crystal  functional  remark  electron barrier [eV]
a-Al0.9Si0.1O1.55/Ge  ML-r²SCAN with hybrid band edges  a learned potential made the glass; this method failed a lab check  3.00
amorphous Sn0.9Al0.1O1.95 on InGaAs2  ML-r²SCAN with hybrid band edges  a learned potential made the glass; this method failed a lab check  -0.28